Formula, Method, Remark, W_sep [J m-2]
WC-type ZrTe(11-20)/orthorhombic Sn2S3(001) interface, ML-r2SCAN+rVV10, this method failed a lab check, 1.14
R-3m RbHoS2(10-14) on F-43m CdS(110), ML-r2SCAN+rVV10, this method failed a lab check, 0.65
orthorhombic Pb3O4(100)/InSe(0001) (P6_3/mmc) interface, ML-r2SCAN+rVV10, this method failed a lab check, 0.24
orthorhombic TiP2S6(110)/tetragonal KAlF4(001) interface, ML-r2SCAN+rVV10, this method failed a lab check, 0.12
hexagonal Ru(0001)/TiOTe(001) (P4/nmm) interface, ML-r2SCAN+rVV10, this method failed a lab check, 1.54
I4/mmm MoSi2(110) on R-3 ScCl3(0001), ML-r2SCAN+rVV10, this method failed a lab check, 0.31
fcc Ag(110)/4H-CdBr2(0001) [4H polytype] interface, ML-r2SCAN+rVV10, this method failed a lab check, 0.40
cubic Pd3Sn(100)/TiO2(100) (P4_2/mnm) interface, ML-r2SCAN+rVV10, this method failed a lab check, 0.97
"rock-salt KF(100)/perovskite GdGaO3(100) interface, lattice match 2", ML-r2SCAN+rVV10, this method failed a lab check, 0.63
R-3m KPrO2(0001) on 6H SiC(0001)B, ML-r2SCAN+rVV10, this method failed a lab check, 0.63
tetragonal CdSnP2(110)/orthorhombic P2O5(100) interface, ML-r2SCAN+rVV10, this method failed a lab check, 0.19
C49 ZrSi2(010)/tetragonal Sr2TiO4(001) interface, ML-r2SCAN+rVV10, this method failed a lab check, 1.51